# Values estimated by a neural network for real and hypothetical materials

When cubic Li3Sb(110) covered by cubic Ca(111), lattice match 3 is calculated with ML-r2SCAN+rVV10 with HSE06 band edges (remark: this method failed a lab check), the Schottky barrier height for electrons is 0.2 eV.
We ran ML-r2SCAN+rVV10 on Na4Li2Pa3Se9 (space group P-6) and found that its formation enthalpy is -1.6 eV/atom.
When InSi2S3 (space group P-3m1) is calculated with ML-r2SCAN+rVV10 (remark: without LO-TO splitting), the ω_max(Γ) is 559 cm^-1.
When amorphous Ti57Zr21Y12Si10 oxide is calculated with ML-r2SCAN+rVV10 (remark: a learned potential made the glass), the elastic modulus (E) is 120 GPa.
We ran ML-r2SCAN+rVV10 on LiK2Ag3As2 (space group C2/c) and found that its shear elastic modulus is 16 GPa.
When amorphous Zr60Mg34Al6 is calculated with ML-r2SCAN (remark: a learned potential made the glass), the ΔE_form is 0.1 eV/atom.
We ran ML-r2SCAN on Sr2ScGe6 (space group P4_332) and found that its shear elastic modulus is 27 GPa.
We ran ML-HSE06 on the Si_O defect in SnSi2O6 (space group C2/c) (remark: further charges may be stable) and found that its (1+/0) level relative to the valence band maximum is 3.4 eV.
We ran ML-r2SCAN+rVV10 with HSE06 band edges on Fm-3m SrSe(100) on P42/mnm ZnF2(100) and found that its valence-band offset (SrSe minus ZnF2) is 4.0 eV.
When the TaCoTe2 homobilayer is calculated with ML-r2SCAN+rVV10 (remark: this method failed a lab check), the work of adhesion (W_ad) is 0.37 J m⁻².
When a tetragonal KGa3(112)/monoclinic ZrO2(110) junction is calculated with ML-r2SCAN+rVV10 (remark: this method failed a lab check), the ideal work of separation (W_sep) is 0.9 J m⁻².
When BiSc3N2 (space group P6_3/mmc) is calculated with ML-r2SCAN, the ω_p is 4.8 eV.